Surrogate-model predictions

With estimated r2SCAN+rVV10, we obtain for Sr(10-11) with a Cr2AlC(0001) overlayer a work of separation of 2.14 J/m².

With estimated r2SCAN+rVV10, we obtain for YB12(111) with a HoTl(111) overlayer a work of separation of 3.7 J/m².

With estimated r2SCAN+rVV10, we obtain for PtAl(111) with an ErMg(111) overlayer a work of separation of 3.64 J/m².

With estimated r2SCAN+rVV10, we obtain for MoP(10-10) with a V5Si3(100) overlayer a work of separation of 4.52 J/m².

With estimated r2SCAN+rVV10, we obtain for Fm-3m LaSb(100) on I4/mmm Ba3In2O6(001) (remark: this method failed a lab check: work of separation) a work of separation of 0.85 J/m².

With estimated r2SCAN+rVV10, we obtain for I4/mcm CoSn2(110) on P63/mmc Ti(10-11) a work of separation of 3.42 J/m².

With estimated r2SCAN+rVV10, we obtain for Al(001) on top of BaF2(110) (remark: this method failed a lab check: a work of adhesion's change between two substrates) a work of separation of 0.45 J/m².

With estimated r2SCAN+rVV10, we obtain for P42/mnm IrO2(100) on P-3m1 CaMg2N2(0001) (remark: this method failed a lab check: work of separation) a work of separation of 1.85 J/m².

Calculations on Ta3Al2C(100) with an In(110) overlayer with estimated r2SCAN+rVV10 yield a work of separation of 2.54 J/m².

With estimated r2SCAN+rVV10, we obtain for K2Te(111) with a BaMoO3(100) overlayer (remark: this method failed a lab check: work of separation) a work of separation of 0.52 J/m².

Calculations on ScF3(110) with a SrHg(111) overlayer with estimated r2SCAN+rVV10 (remark: this method failed a lab check: work of separation) yield a work of separation of 0.7 J/m².

Calculations on trigonal GeO2(01-11) with a TaSb2(20-1) overlayer with estimated r2SCAN+rVV10 (remark: this method failed a lab check: work of separation) yield a work of separation of 1.37 J/m².

Calculations on HfGeO4(001) with a TaNi2(001) overlayer with estimated r2SCAN+rVV10 (remark: this method failed a lab check: work of separation) yield a work of separation of 1.62 J/m².

Calculations on TiAl(101) on Pt-ended PtCoO2(0001) (delafossite structure) with estimated r2SCAN+rVV10 (remark: this method has passed no lab check, and failed one on pairs that react) yield a work of separation of 6.53 J/m².

With estimated r2SCAN+rVV10, we obtain for Sb2TeSe2(0001) with a Cu3Al(001) overlayer (remark: this method failed a lab check: work of separation) a work of separation of 0.76 J/m².

Calculations on Mg(0001) on top of ZrO2-ended BaZrO3(001) with estimated r2SCAN+rVV10 (remark: this method failed a lab check: a work of adhesion's change between two substrates) yield a work of separation of 0.71 J/m².